Learned estimates of DFT results (not simulated directly):

Compound	Symmetry	Theory	Result
CsZn2NpCl8	#148	ML-r²SCAN+rVV10	hole mass 42 m_e
CsLiF2	Pmc21	ML-r2SCAN	hole mass 6.6 m_e
Ti4(P4O13)(PO4)(P2O7)	#2	ML-r²SCAN+U	hole mass 18.7 m_e
ZnV2F8	#12	ML-r²SCAN+U	hole mass 14.3 m_e
C7H14NNaO9P2	P-1	ML-r2SCAN	hole mass 13.6 m_e
ScCrGaRhS6	#2	ML-r²SCAN+rVV10	hole mass 2.05 m_e
Ag2Al2SeO3	#5	ML-r2SCAN	hole mass 2.05 m_e
CuZnF4	#30	ML-r2SCAN	hole mass 10.7 m_e
Sb2Se2S	Pnma	ML-r²SCAN+rVV10	hole mass 0.65 m_e
K4Na2Al3Zn4Ga3Sn8	P1	ML-r2SCAN	hole mass 0.34 m_e
Tl4LuF7	#12	ML-r²SCAN+rVV10	hole mass 2.58 m_e
CuCNH2S2	P212121	ML-r2SCAN	hole mass 2.43 m_e
SrCdTbBiO6	#2	ML-r²SCAN+rVV10, without spin-orbit coupling, averaged at 300 K, over all directions	mean hole mass 3.7 mₑ
CdC2O4·3H2O	#2	ML-r²SCAN+rVV10	hole mass 8.6 m_e
K-beta-alumina (KAl11O17)	-	ML-r2SCAN	hole mass 3.4 m_e
Fr2WI6	#225	ML-r²SCAN+U+rVV10	hole mass 1.92 m_e
BaSrMnTe3	#62	ML-r²SCAN+rVV10	hole mass 1.99 m_e
Ag2NiFeF7	#44	ML-r²SCAN+U	hole mass 11.4 m_e
Cs2Cr2O7	#15	ML-r2SCAN	hole mass 27.7 m_e
Ag2GeS3	#58	ML-r²SCAN+rVV10	hole mass 1.12 m_e
KTlCo2Br8	#2	ML-r²SCAN+U+rVV10	hole mass 4.5 m_e
Li2Mg2Al2GeSe6S2	#15	ML-r²SCAN+rVV10, averaged at 300 K	mean hole mass 1.64 mₑ
Tl2CaI2Cl2	#117	ML-r²SCAN+rVV10	hole mass 1.26 m_e
Ba9Y4Bi2Te6Se4S8	#166	ML-r²SCAN+rVV10	hole mass 0.81 m_e